Estimates for ideal, clean interfaces

[ML-predicted r²SCAN+rVV10] Ni (001) on top of Nb2C (01−12) (remark: this method has passed no lab check, and failed one on pairs that react): work of separation = 4.03 J/m²
[ML-predicted r²SCAN+rVV10] Pbcm TlF(001) on I-42m Cu2ZnSiTe4(103): work of separation = 0.34 J/m²